# Predictions of a model fitted to DFT for materials that may not exist

When PbBr2 (001) (Pnma) covered by V2AlC (0001) (P63/mmc) is calculated with ML-r2SCAN+rVV10 (remark: this method failed a lab check), the work of separation is 1.7 J/m².

When the Cl_Se defect in Hf2N2Se (space group P63/mmc, No. 194) (growth conditions giving the lowest defect formation energy) is calculated with ML-r2SCAN with HSE06 band edges (remark: further charges may be stable), the formation energy with Fermi level in mid gap is -0.5 eV.

We ran ML-r2SCAN+rVV10 with HSE06 band edges on the As2Te3 (100) (C2/m)/Te2O5 (001) (P21) interface, coincidence cell 2 and found that its valence offset (film less substrate) is 2.9 eV.

When CaSnO3/PbTi0.25Ge0.75O3 on CaTiO3(001) is calculated with an ML model of a dielectric-dependent hybrid + spin-orbit coupling (remark: this method failed a lab check), the hole barrier from the first layer into the second is -1.8 eV.

When Sr8Cu4Rh4SeN3 (space group R-3m) is calculated with ML-r²SCAN, the bulk modulus is 65 GPa.

When interstitial H in Sc2Mo3O12 (space group Pbcn) is calculated with ML-DD-RSH-CAM (remark: further charges may be stable), the transition level above valence band (0/-1) is 6.6 eV.

When P4/mmm TiAlN2(001) [rock salt (100)] on Fm-3m BaO(100) is calculated with ML-r2SCAN+rVV10 with HSE06 band edges (remark: this method failed a lab check), the electron barrier is -0.2 eV.

When Ta49Si23(100) surface (space group P422, No. 89) is calculated with ML-r²SCAN, the work function is 4.2 eV.

When WS2 (0001) (P63/mmc) covered by WN (0001) (P-6m2) is calculated with ML-r2SCAN+rVV10 (remark: this method failed a lab check), the work of separation is 1.6 J/m².

We ran ML-HSE06 with spin-orbit coupling where it matters, averaged at 300 K, over all directions on IrSCl (space group P63mc, No. 186) and found that its mean hole mass in HSE06 is 1.4 mₑ.

When In4PbS8 (space group R3m, No. 160) is calculated with ML-r²SCAN, the static permittivity is 15.

When BiInP2S6 (space group R3, No. 146) is calculated with ML-r²SCAN, the energy of formation is -0.4 eV/atom.

We ran ML-PBEsol+U on Ca3La3Nb2CoPt4O20 (space group P1) and found that its electronic permittivity is 7.6.

When Be12Sb4O21(001) surface (space group Imm2, No. 44) is calculated with ML-r²SCAN, the ionization energy is 6.5 eV.

We ran ML-HSE06 on Hf2Cd2GaSe3S5 (space group Pc, No. 7) and found that its predicted band gap is 0.1 eV.

We ran ML-r2SCAN+rVV10 on a PdTe2 contact to 1L α-In2Se3 (tetrahedral In down) and found that its unrelaxed work of separation is 0.3 J/m².

We ran ML-r2SCAN+rVV10 with HSE06 band edges on the AlP (110) (F-43m)/LiCl (100) (Fm-3m) interface and found that its valence offset (film less substrate) is 3.1 eV.

We ran ML-r2SCAN+rVV10 on ZnNiSi2S6 (space group P21/c, No. 14) and found that its bulk modulus is 35 GPa.

We ran ML-r²SCAN on NbPdSi (space group Pnma, No. 62) and found that its plasma frequency is 2.7 eV.

We ran ML-QSGW on BiIrS (space group P213, No. 198) and found that its predicted band gap is 1.4 eV.

When the KHoS2 (0001) (R-3m)/La2Si2O7 (001) (P21/c) interface is calculated with ML-r2SCAN+rVV10 with HSE06 band edges (remark: 4f levels left out), the valence offset (film less substrate) is 3.4 eV.

When amorphous Al2O3 covered by CaZr, with 7 O/nm² at the interface is calculated with ML-r²SCAN (remark: a learned potential made the glass), the unrelaxed work of separation is 2.5 J/m².

When CrGd2O6 (space group Pnn2, No. 34) is calculated with ML-HSE06, the predicted band gap is 2.9 eV.

We ran ML-HSE06 + spin-orbit coupling on In0.25Ga0.75P/Al0.5625Ga0.4375As on GaAs(001) (remark: this method failed a lab check) and found that its hole barrier from the first layer into the second is -0.1 eV.

When Sr3As4Te3 (space group P2/c, No. 13) (at T = 300 K) is calculated with ML-r2SCAN+rVV10, the isotopically pure lattice thermal conductivity is 1.3 W/(m K).

We ran ML-r2SCAN, quasi-harmonic to first order on LiAl2VN4 (space group Pmn21, No. 31) and found that its mean linear thermal expansion at 300 K by r2SCAN is 5 10⁻⁶/K.

We ran ML-HSE06 + spin-orbit coupling on Cd0.3125Mg0.6875Se/In0.0625Al0.875Ga0.0625As on GaSb(001) (remark: this method failed a lab check) and found that its electron barrier from the first layer into the second is 0.0 eV.

We ran ML-r²SCAN on Zr–Hf–La–O–N glass (16.4 at.% Zr, 13.2 at.% Hf, 10.4 at.% La, 30 at.% O and 30 at.% N) (remark: a learned potential made the glass) and found that its static dielectric constant is 27.

We ran ML-r²SCAN on a neutral O vacancy in Sr6Os2ON6 (space group R-3) (O-rich) and found that its defect formation energy is 5.3 eV.

When amorphous B0.6Mg0.4O1.3 on monolayer WS2 is calculated with ML-r2SCAN with hybrid band edges (remark: a learned potential made the glass; this method failed a lab check), the electron barrier is 3.0 eV.

When Ag(C6H6)(ClO4) (space group Cmcm, No. 63) is calculated with ML-r2SCAN+rVV10, the hole mass is 3 m_e.

When Sn4SiAs3 (space group P-43m, No. 215) is calculated with ML-r²SCAN, the shear modulus is 19 GPa.